Calculated results with some random noise added

Al on Si's site next to In on Si's site in diamond cubic Si in Fd-3m was studied in approximate HSE06, where its transition level above valence band (-1/-2) equals 1.19 eV.

Within approximate HSE06, a pair made of a Sn-for-In substitution and a vacant In site in zinc-blende InP in F-43m (remark: Sn_In–v_In(0) can rearrange into a lower defect; Sn_In–v_In can rearrange into a lower defect) is found to have a transition level above valence band (0/-1) of 0.61 eV.

A pair made of a Ge-for-In substitution and a Zn-for-In substitution in bixbyite In2O3 was studied in approximate HSE06, where its binding energy (positive if they attract) (Ge_In(+1) + Zn_In(0) → Ge_In–Zn_In(+1)) equals 0.52 eV.

Within approximate HSE06, a pair made of a P-for-C substitution and a C self-interstitial in 4H-SiC in P63mc (remark: P_C–C_i(0) is lower with its parts further apart) is found to have a transition level below conduction band (+1/0) of 0.85 eV.